Estimates, from a fitted model

ML-estimated band gap E_g [electronvolts]:
BeCsBr3 (space group P63/mmc, #194) | 6.21
BaPO2I (space group I4/mmm, #139) | 4.33
Cs2YGe2AsP2 | 1.10
TlPbBr2.8Cl0.2 | 2.88
Te0.5Se3.5C60 | 1.70
CsTb9Cd4S18 | 2.38
Ti0.95Zr0.05Se2 (space group P-3m1, #164) | 0.06
AgCd3PSe6 | 1.73
Ag0.3Na2.7YCl6 | 5.03
Co0.9Mg0.1F2 | 5.26
Eu2O2CN2 | 2.60
AgCd2InSe3.2Te0.8 (space group I-42m, #121) | 1.07
BaV2Nb2S11 | 0.66
CdAl1.6Ga0.4S4 | 3.76
V1.92Ni3P0.08O8 | 2.35
Sr5Al3O9F | 5.93